# Learned estimates of DFT results for known or invented materials

[ML-r2SCAN] Pt5Pd4Co9Ga19 in Pm-3m, No. 221: ε2^inter(0.75 eV) = 26.6
[ML-r2SCAN] InAu4La2Ca in R-3m, No. 166: ε2^inter(0.75 eV) = 61
[ML-r2SCAN] SnCo2Sc5 in I4/mcm, No. 140: ε2^inter(0.75 eV) = 42.2
[ML-r2SCAN] LaSiGe2PdRh6 in P63/mmc: ε2^inter(0.75 eV) = 42.6
[ML-r2SCAN] Ir2Sc3Y3 in Pmn21, No. 31: ε2^inter(0.75 eV) = 41.9
[ML-r2SCAN] Pt3MgAc4 in Pmm2, No. 25: ε2^inter(0.75 eV) = 43.3
[ML-r2SCAN] InPt4Pd4 in I4/mmm, No. 139: ε2^inter(0.75 eV) = 62
[ML-r2SCAN] Rh12In2Mn12Nd in Cmmm, No. 65: ε2^inter(0.75 eV) = 43.2